Provenance: each value below was estimated by a machine-learned model emulating the named method, and none was calculated or measured. Some random noise has been added.

The ML-r2SCAN number for the minimum segregation energy (interface minus semiconductor interior, at the most favourable site) of substitutional C on the Si site at the BaGe6/Si(001) interface (remark: an idealized interface) is -0.6 eV.
What does ML-r2SCAN give for the interface segregation energy (lowest-energy interface site minus semiconductor bulk site) of a substitutional In atom sitting between the TiSi2 film and the SiGe(110) surface (remark: an idealized interface)? -0.5 eV.
The entry for an interstitial B atom at the interface between Tl (hcp) and Si(001) (remark: an idealized interface) records the ML-r2SCAN segregation energy (final minus initial energy as the dopant leaves the semiconductor interior for the best interface site) as -3.1 eV.
For the Mo interstitial sitting between the LaOs2 film and the Si(111) surface (remark: an idealized interface), the ML-r2SCAN dopant segregation energy is about -2.18 eV.
Our ML-r2SCAN estimate of the interface segregation energy (referenced to the dopant inside the semiconductor, negative if the best interface site attracts it) for the Te_Si substitutional defect sitting between the MgIn film and the Si(001) surface (remark: an idealized interface) is -2.40 eV.
ML-r2SCAN minimum segregation energy (interface minus semiconductor interior, at the most favourable site) for an extra Na atom between lattice sites at the boundary between Si3Ge(001) and a film of amorphous Ga2O3 (remark: an idealized interface; a learned potential made the glass): -3.4 eV.
Within ML-r2SCAN, the interface segregation energy (referenced to the dopant inside the semiconductor, negative if the best interface site attracts it) for substitutional P at the interface of Si(001) with an overlayer of BaSi (remark: an idealized interface) comes to about -1.7 eV.
